## triclinic Cu2BaO3 (P-1)
ML-r2SCAN meta-GGA results
remark: without LO-TO splitting
top optical phonon: 584 cm⁻¹

## bilayer PdPS
ML-r2SCAN+rVV10 results
remark: this method failed a lab check
work of separation: 0.440 J/m²

## BaO-ended BaTiO3 (001)/Sc (0001) interface
ML-r2SCAN+rVV10 results
remark: this method failed a lab check
work of separation: 1.36 J/m²

## Ni9Al2As (P4/mmm), (001) surface
ML-r2SCAN meta-GGA results
work function: 4.71 eV